Surrogate-model predictions for real and hypothetical materials (not calculations):

## tetragonal CuAlS2 (110) covered by cubic KMgF3 (100)
ML-r2SCAN+rVV10 results
remark: this method failed a lab check
work of separation: 0.58 J m-2

## tetragonal CoSn2 (100) covered by tetragonal TeO2 (110)
ML-r2SCAN+rVV10 results
remark: this method failed a lab check
work of separation: 0.72 J m-2